Rough figures, taken from calculations and perturbed at random

When a nearest-neighbor La(Al)–La(Al) pair in alpha-Al2O3 (space group R-3c) is calculated with approximate HSE06, the Eb for La(Al)⁰ + La(Al)⁰ ⇌ (La(Al)-La(Al))⁰ (> 0 is attractive) is 0.43 eV.

We ran approximate HSE06 on a nearest-neighbor V(Ti)–V(O) pair in rutile TiO2 (remark: sensitive to the host's soft mode) and found that its Eb for V(O)²⁺ + V(Ti)⁴⁻ ⇌ (V(O)-V(Ti))²⁻ (> 0 is attractive) is 0.49 eV.

When Mg on Ga's site next to interstitial H in zinc-blende GaAs (space group F-43m) is calculated with approximate HSE06, the Eb for neutral pair from neutral constituents (> 0 is attractive) is 2.03 eV.

We ran approximate HSE06 on a nearest-neighbor V(N)–Si(B) pair in h-BN (space group P6_3/mmc) (remark: Si_B–v_N(0) has rearranged away from the named sites) and found that its Eb for Si(B)⁰ + V(N)⁰ ⇌ (Si(B)-V(N))⁰ (> 0 is attractive) is 4.28 eV.

When a nearest-neighbor V(O)–Al(Si) pair in zircon-type ZrSiO4 is calculated with approximate HSE06, the Eb for Al(Si)⁰ + V(O)²⁺ ⇌ (Al(Si)-V(O))²⁺ (> 0 is attractive) is 1.1 eV.

When a nearest-neighbor F(i)–Ti(Si) pair in 4H-SiC is calculated with approximate HSE06, the Eb for neutral pair from neutral constituents (> 0 is attractive) is 0.61 eV.

When a nearest-neighbor Sc(Mg)–Sc(Mg) pair in B1 MgO is calculated with approximate HSE06, the Eb for EF at the VBM (> 0 is attractive) is -0.19 eV.

When Ga on Si's site next to In on Si's site in diamond cubic Si (space group Fd-3m) is calculated with approximate HSE06, the Eb for Ga(Si)⁻ + In(Si)⁰ ⇌ (Ga(Si)-In(Si))⁻ (> 0 is attractive) is 0.43 eV.

We ran approximate HSE06 on Al on Zn's site next to In on Zn's site in zinc-blende ZnSe (space group F-43m) and found that its Eb for Al(Zn)⁺ + In(Zn)⁺ + 2 e⁻ ⇌ (Al(Zn)-In(Zn))⁰ (> 0 is attractive) is -0.4 eV.

We ran approximate HSE06 on O on F's site next to Y on Ca's site in CaF2 (space group Fm-3m) and found that its Eb for O(F)⁰ + Y(Ca)⁺ ⇌ (O(F)-Y(Ca))⁺ (> 0 is attractive) is -0.11 eV.

We ran approximate HSE06 on a nearest-neighbor F(i)–S(Ge) pair in diamond-cubic Ge and found that its Eb for EF at the VBM (> 0 is attractive) is 0.97 eV.

We ran approximate HSE06 on a nearest-neighbor Sn(Hf)–Ca(Hf) pair in m-HfO2 and found that its Eb for Ca(Hf)²⁻ + Sn(Hf)⁰ ⇌ (Ca(Hf)-Sn(Hf))²⁻ (> 0 is attractive) is 0.79 eV.

When a nearest-neighbor Li(i)–C(Si) pair in quartz (SiO2) (space group P3_221) is calculated with approximate HSE06 (remark: C_Si–Li_i can rearrange into a lower defect), the Eb for neutral pair from neutral constituents (> 0 is attractive) is 2.53 eV.

We ran approximate HSE06 on F on O's site next to a vacancy of In in bixbyite In2O3 (space group Ia-3) and found that its Eb for neutral pair from neutral constituents (> 0 is attractive) is 1 eV.

When a nearest-neighbor V(O)–V(O) pair in hexagonal La2O3 (space group P-3m1) is calculated with approximate HSE06 (remark: a level of v_O(-1) may be missing), the Eb for V(O)⁻ + V(O)⁰ ⇌ (V(O)-V(O))⁻ (> 0 is attractive) is 0.02 eV.

When a nearest-neighbor Ga(Hf)–F(O) pair in ordered Hf0.5Zr0.5O2 (space group Pc) (long-range-ordered alloy) is calculated with approximate HSE06 (remark: the host may rearrange around Ga_Hf(+1)), the Eb for Fermi level at the host's own trapped hole's level (> 0 is attractive) is -0.2 eV.

We ran approximate HSE06 on a nearest-neighbor Si(In)–C(As) pair in CuAu-I ordered In0.5Ga0.5As (space group P-4m2) (long-range-ordered alloy) (remark: C_As–Si_In(0) can rearrange into a lower defect) and found that its Eb for C(As)⁻ + Si(In)⁺ ⇌ (C(As)-Si(In))⁰ (> 0 is attractive) is 0.37 eV.

We ran approximate HSE06 on a nearest-neighbor S(N)–S(N) pair in alpha-GaN and found that its Eb for S(N)⁺ + S(N)⁺ ⇌ (S(N)-S(N))²⁺ (> 0 is attractive) is 0.11 eV.

We ran approximate HSE06 on a nearest-neighbor Ga(Sn)–F(O) pair in α-SnO (space group P4/nmm) and found that its Eb for F(O)⁺ + Ga(Sn)⁺ ⇌ (F(O)-Ga(Sn))²⁺ (> 0 is attractive) is 0.66 eV.

When a nearest-neighbor V(O)–Sr(La) pair in rhombohedral LaAlO3 (space group R-3c) is calculated with approximate HSE06, the Eb for Sr(La)⁻ + V(O)⁰ ⇌ (Sr(La)-V(O))⁻ (> 0 is attractive) is -0.7 eV.

We ran approximate HSE06 on a vacancy of As next to interstitial H in zinc-blende AlAs (space group F-43m) and found that its Eb for V(As)⁺ + H(i)⁺ ⇌ (V(As)-H(i))²⁺ (> 0 is attractive) is 1.3 eV.

When a nearest-neighbor N(O)–N(O) pair in monoclinic ZrO2 is calculated with approximate HSE06, the Eb for N(O)⁻ + N(O)⁻ ⇌ (N(O)-N(O))²⁻ (> 0 is attractive) is 0.05 eV.

We ran approximate HSE06 on a nearest-neighbor N(O)–N(O) pair in hafnon (HfSiO4) (remark: the host may rearrange around N_O–N_O(+3)) and found that its Eb for N(O)⁺ + N(O)²⁺ ⇌ (N(O)-N(O))³⁺ (> 0 is attractive) is 4.29 eV.

We ran approximate HSE06 on a nearest-neighbor H(i)–V(Al) pair in wurtzite AlN (remark: v_Al can rearrange into a lower defect) and found that its Eb for V(Al)³⁻ + H(i)⁺ ⇌ (V(Al)-H(i))²⁻ (> 0 is attractive) is 4.4 eV.

We ran approximate HSE06 on Li on Zn's site next to a vacancy of Zn in wurtzite ZnO (space group P63mc) (remark: Li_Zn–v_Zn(+1) can rearrange into a lower defect; a level of Li_Zn(0) may be missing; Li_Zn probably holds its hole too weakly here) and found that its Eb for Li(Zn)⁰ + V(Zn)⁺ ⇌ (Li(Zn)-V(Zn))⁺ (> 0 is attractive) is 0.42 eV.

When a nearest-neighbor O(C)–Be(C) pair in diamond (C) is calculated with approximate HSE06, the Eb for neutral pair from neutral constituents (> 0 is attractive) is 6.58 eV.

When a nearest-neighbor V(O)–V(O) pair in cubic Y2O3 is calculated with approximate HSE06, the Eb for V(O)⁺ + V(O)²⁺ ⇌ (V(O)-V(O))³⁺ (> 0 is attractive) is -0.4 eV.

We ran approximate HSE06 on Hf on Ge's site next to Y on Ge's site in alpha-quartz GeO2 (space group P3121) (remark: the host may rearrange around Hf_Ge–Y_Ge(+2); Y_Ge can rearrange into a lower defect; the host may rearrange around Y_Ge(+2); a lower state of Y_Ge(+2) may be missing) and found that its Eb for Fermi level at the host's own trapped hole's level (> 0 is attractive) is 0.1 eV.

We ran approximate HSE06 on a nearest-neighbor V(P)–N(P) pair in zinc-blende GaP (space group F-43m) (remark: N_P–v_P(-3) can rearrange into a lower defect; N_P–v_P can rearrange into a lower defect; v_P(-3) can rearrange into a lower defect; v_P can rearrange into a lower defect; a lower state of v_P(-3) may be missing) and found that its Eb for N(P)⁰ + V(P)³⁻ ⇌ (N(P)-V(P))³⁻ (> 0 is attractive) is 0.6 eV.

When a nearest-neighbor Mg(In)–C(P) pair in zinc-blende InP (space group F-43m) is calculated with approximate HSE06, the Eb for C(P)⁻ + Mg(In)⁻ ⇌ (C(P)-Mg(In))²⁻ (> 0 is attractive) is -0.71 eV.

When a nearest-neighbor Ta(W)–O(Se) pair in 2H-WSe2 (space group P6_3/mmc) is calculated with approximate HSE06, the Eb for EF at midgap (> 0 is attractive) is 0.25 eV.

We ran approximate HSE06 on a nearest-neighbor Li(Ga)–Cl(O) pair in beta-Ga2O3 (remark: the host may rearrange around Cl_O–Li_Ga(+2)) and found that its Eb for Cl(O)⁺ + Li(Ga)⁺ ⇌ (Cl(O)-Li(Ga))²⁺ (> 0 is attractive) is 0.62 eV.